Approximate values: calculated results with some random noise added.

According to approximate r²SCAN, the complex binding energy (La_Hf[-] + Vac_O[2-] -> (La_Hf-Vac_O)[3-], isolated defects minus complex) for a complex of an O vacancy defect and La at the Hf position in HfO₂ (Pca2₁) equals about 0.32 eV.
The approximate r²SCAN data give the grain boundary segregation energy for the lowest-energy site for Ir with Ti in solid solution (450 K) as about -0.17 eV.
For the Si₀.₅Ge₀.₅/Si(111) heterojunction with O incorporated interstitially at the interface (impurity sheet density 1.95×10¹⁴ cm⁻²) (remark: the alloy is an ordered stand-in), the approximate r²SCAN band offset shift (Si₀.₅Ge₀.₅ − Si) is about -0.05 eV.
What does approximate HSE give for the complex binding energy (B_N[0] + C_N[0] -> (B_N-C_N)[0], isolated defects minus complex) of a complex of C at the N position and antisite B on the N sublattice in hexagonal BN? about 0.72 eV.
Within approximate HSE, the ΔEv (GaP relative to Si) for the interface of GaP on Si(001) comes to about -0.64 eV.
With approximate r2SCAN+rVV10 with HSE06 band edges, the ΔEv (RbSmO₂ relative to InSe) for InSe (0001) [P6̄m2] with a rhombohedral RbSmO₂ (0001) overlayer (remark: 4f levels left out) is 0.61 eV.
The value we adopt for the approximate r²SCAN energy of the lowest-lying structure found with net charge 0 and pair distance 3.22 Å, referenced to the closest pair of Ca on Al's site next to Cl on O's site in alpha-Al2O3 (R-3c) is 0.57 eV.
Note on the Mo Σ5(310) GB with C inserted into cavity 2: segregation energy per defect with approximate r²SCAN is about -2.6 eV.
For the Σ11(113) boundary of molybdenum with C solute in interstice 2, the segregation energy per defect at the approximate r²SCAN level of theory is about -2.11 eV.
Applied to a complex of a H interstitial and a H interstitial in ZnO, approximate HSE gives the complex binding energy (neutral defects, isolated defects minus complex) as about 0.0 eV.
When the 2D heterostructure Mo₀.₇₅W₀.₂₅S₂/HfS₂ is treated with approximate r2SCAN+rVV10 with HSE06 band edges, the ΔEc (Mo₀.₇₅W₀.₂₅S₂ relative to HfS₂) is about 0.6 eV.
According to approximate HSE, the complex binding energy (neutral defects, isolated defects minus complex) for a complex of a H interstitial and Y at the Al position in AlN equals about 0.45 eV.
Q: What is the approximate r2SCAN+rVV10 with HSE06 band edges ΔEc (HfNBr relative to MoS₂) for the 2D heterostructure HfNBr/MoS₂? A: 0.53 eV.
For cubic BaF₂ (111) with a hexagonal MoS₂ (0001) overlayer, approximate r2SCAN+rVV10 with HSE06 band edges gives the ΔEv (MoS₂ relative to BaF₂) as about 3.13 eV.
In the approximate r2SCAN+rVV10 with HSE06 band edges description of Pbcm PbO(100) on Pmmm KAuO2(011), the ΔEc (PbO relative to KAuO₂) is about 0.7 eV.
According to approximate r²SCAN, the (+/0) CTL above the VBM for a complex of a F self-interstitial and Y at the Ca position in cubic CaF₂ equals 0.0 eV.
